ML-r²SCAN+rVV10 gives monolayer MoSi2N4 on Pb(111) a unrelaxed work of separation of 0.32 J/m².
ML-r²SCAN predicts that hexagonal CaScSi4N7 (space group P6_3mc) has an electronic permittivity of 4.90.
ML-r²SCAN gives monoclinic BaNiAu (space group C2/m) a plasma frequency of 2.85 eV.
ML-r²SCAN and HSE06 predicts that AlCd3Ru4O16 (space group P-1) has an electronic permittivity of 6.05.